Estimated by a model fitted to DFT

ML-HSE06 hybrid DFT run on ZB InP, (S_{P}–Sb_{In}) defect complex finished: binding energy of the complex (S_{P}^+ + Sb_{In}^2+ → (S_{P}–Sb_{In})^3+, energy cost of separating the pair) = -1.04 eV
ML-predicted HSE06 hybrid DFT run on β-Si3N4 (P63/m), C on Si's site next to interstitial K (remark: shallow levels aren't counted) finished: (−/3−) level's depth below the conduction band minimum = 0.96 eV
estimated HSE06 hybrid DFT run on diamond (C), (S_{C}–K_{i}) defect complex (remark: shallow levels aren't counted) finished: (3+/2+) level relative to the valence band maximum = 1 eV
ML-estimated HSE06 hybrid DFT run on diamond-cubic Ge, (Ga_{Ge}–N_{i}) defect complex finished: binding energy of the complex (Ga_{Ge}^- + N_{i}^0 → (Ga_{Ge}–N_{i})^-, energy cost of separating the pair) = 0.32 eV
surrogate r2SCAN meta-GGA run on tetragonal TiSrO3, interstitial F (F_{i}) diffusion, singly negative finished: migration barrier = 1.2 eV
ML-estimated HSE06 hybrid DFT run on 3C-SiC, (Cl_{Si}–O_{i}) defect complex finished: binding energy of the complex (neutral pair from neutral constituents, energy cost of separating the pair) = 1.23 eV
surrogate HSE06 hybrid DFT run on ZnGaInO4 (P2/m, no. 10), (Mg_{Zn}–Ta_{Zn}) defect complex, ordered alloy structure finished: binding energy of the complex (Mg_{Zn}^0 + Ta_{Zn}^+ → (Mg_{Zn}–Ta_{Zn})^+, energy cost of separating the pair) = 0.06 eV
surrogate r2SCAN meta-GGA run on rock-salt TiN, Ti-vacancy-assisted migration of Ti-site F finished: migration barrier = 3.39 eV
ML-estimated HSE06 hybrid DFT run on Cu2O (Pn-3m), Lu on Cu's site next to interstitial Ni (remark: shallow levels aren't counted) finished: (+/0) level relative to the valence band maximum = 1.54 eV
ML-estimated HSE06 hybrid DFT run on rutile GeO2, (V_{Ge}–Mn_{i}) defect complex finished: binding energy of the complex (V_{Ge}^0 + Mn_{i}^2+ → (V_{Ge}–Mn_{i})^2+, energy cost of separating the pair) = 4.57 eV
ML-estimated HSE06 hybrid DFT run on m-HfO2, (Br_{O}–F_{O}) defect complex finished: binding energy of the complex (Br_{O}^+ + F_{O}^+ → (Br_{O}–F_{O})^2+, energy cost of separating the pair) = 0.02 eV
ML-predicted HSE06 hybrid DFT run on zinc-blende GaAs, (I_{As}–Mn_{i}) defect complex (remark: shallow levels aren't counted) finished: (+/0) level's depth below the conduction band minimum = 0.15 eV
estimated HSE06 hybrid DFT run on wurtzite ZnO (P63mc), interstitial F next to interstitial Zn finished: binding energy of the complex (neutral pair from neutral constituents, energy cost of separating the pair) = 3.38 eV
ML-estimated r2SCAN meta-GGA run on rutile TiO2, O-vacancy-assisted migration of O-site P, singly positive finished: migration barrier = 1.69 eV
ML-estimated HSE06 hybrid DFT run on α-quartz SiO2 (P3221, no. 154), (Ca_{Si}–N_{i}) defect complex (remark: shallow levels aren't counted) finished: (+/0) level relative to the valence band maximum = 1.86 eV
ML-HSE06 hybrid DFT run on beta-Ga2O3, (Cl_{O}–Na_{Ga}) defect complex finished: binding energy of the complex (Fermi level at the conduction band minimum, energy cost of separating the pair) = 1.29 eV
estimated HSE06 hybrid DFT run on diamond cubic Si (Fd-3m, no. 227), (C_{Si}–Zr_{Si}) defect complex finished: binding energy of the complex (Fermi level at the valence band maximum, energy cost of separating the pair) = 0.66 eV
ML-predicted HSE06 hybrid DFT run on CuAu-I ordered In0.5Ga0.5As, (V_{Ga}–V_{Ga}) defect complex, ordered alloy structure finished: binding energy of the complex (Fermi level at the valence band maximum, energy cost of separating the pair) = 0.79 eV
surrogate HSE06 hybrid DFT run on tetragonal ZrO2, interstitial Ta (Ta_{i}) diffusion, triply positive finished: migration barrier = 2.2 eV
ML-predicted HSE06 hybrid DFT run on bixbyite In2O3, (Ti_{In}–Cu_{i}) defect complex (remark: shallow levels aren't counted) finished: (3+/2+) level relative to the valence band maximum = 1.08 eV
ML-HSE06 hybrid DFT run on MgO (Fm-3m), Ga on Mg's site next to Sc on Mg's site (remark: shallow levels aren't counted) finished: (2+/0) level relative to the valence band maximum = 5.14 eV
surrogate HSE06 hybrid DFT run on HfSiO4 (I41/amd), Sn on Hf's site next to Ti on Hf's site (remark: shallow levels aren't counted) finished: (−/3−) level relative to the valence band maximum = 5.43 eV
ML-HSE06 hybrid DFT run on wurtzite AlN, (Zr_{Al}–Cl_{i}) defect complex finished: binding energy of the complex (Zr_{Al}^+ + Cl_{i}^0 → (Zr_{Al}–Cl_{i})^+, energy cost of separating the pair) = 0.68 eV
ML-estimated HSE06 hybrid DFT run on θ-Al2O3, (Zn_{Al}–H_{i}) defect complex finished: binding energy of the complex (neutral pair from neutral constituents, energy cost of separating the pair) = 5.42 eV